{"compound": "TiNb15VGe13", "space_group": "R3m", "method": "ML-r2SCAN meta-GGA", "modulus of rigidity [GPa]": 101}